# A fitted model's guesses (not calculations)

formula; space group; method; plasma frequency [eV]
Zr3Nb2Sn2As; I4/m; ML-DFT (r2SCAN); 2.59
tetragonal SnPt6Sb; P4mm, #99; ML-DFT (r2SCAN); 3.24
Y2Th3ScAl5Au2; Pm; ML-DFT (r2SCAN); 2.22
rhombohedral Al6Cu7Ni; R-3m, #166; ML-DFT (r2SCAN); 6.59
BaLaZn; Cmcm; ML-DFT (r2SCAN); 2.84
tetragonal ZnCuTa2; P4mm, #99; ML-DFT (r2SCAN); 5.45
MgSn2Bi4; R-3m; ML-r²SCAN+rVV10; 5.10
hexagonal Pt3Mg2La; P6/mmm, #191; ML-DFT (r2SCAN); 5.14
Ti4Fe5Al; P4/mmm; ML-DFT (r2SCAN); 3.26
LaYBeSn12Rh7; Cm; ML-DFT (r2SCAN); 2.76
CoNb2N3; P-62m; ML-DFT (r2SCAN); 1.70
tetragonal Al2Ir2FeMnV2; P-4m2, #115; ML-DFT (r2SCAN); 2.65
monoclinic IrTe4; P21/c, #14; ML-r²SCAN+rVV10; 3.02
orthorhombic Rh2PtPd4; Pnna, #52; ML-DFT (r2SCAN); 5.57
YSc4Rh5; P4/mmm; ML-DFT (r2SCAN); 4.35
Zn4Ni3Ga; Pmm2; ML-DFT (r2SCAN); 5.66
trigonal InTi3CO; P-3m1, #164; ML-DFT (r2SCAN); 2.44
orthorhombic AgTmGe2; Immm, #71; ML-DFT (r2SCAN); 3.85
rhombohedral HfAg2MgY4; R-3m, #166; ML-DFT (r2SCAN); 2.72
trigonal Tl6IrBa2; P-3m1, #164; ML-DFT (r2SCAN); 3.28
rhombohedral Mg2CoY; R-3m, #166; ML-DFT (r2SCAN); 2.64
orthorhombic Ga6Mg9La9SrBa; Fdd2, #43; ML-DFT (r2SCAN); 1.53
rhombohedral AlNiSrBa; R3m, #160; ML-r²SCAN+rVV10; 3.08
orthorhombic In4Mg3Y4La15; Immm, #71; ML-DFT (r2SCAN); 1.60
orthorhombic PtCa3Sr4; Pmm2, #25; ML-DFT (r2SCAN); 2.39
tetragonal ZnAuBaGe2; I-4m2, #119; ML-DFT (r2SCAN); 4.60
tetragonal Al2PdZr; P4/mmm, #123; ML-DFT (r2SCAN); 4.93
tetragonal AgRh2La5; I4/mcm, #140; ML-DFT (r2SCAN); 2.28
Ba5CaPd; Immm; ML-DFT (r2SCAN); 1.57
orthorhombic Al4Ga5Zn; Amm2, #38; ML-DFT (r2SCAN); 9.70
trigonal Ag2Pt3Ni; P-3m1, #164; ML-DFT (r2SCAN); 6.46
orthorhombic Al2CoSc8; Immm, #71; ML-DFT (r2SCAN); 1.91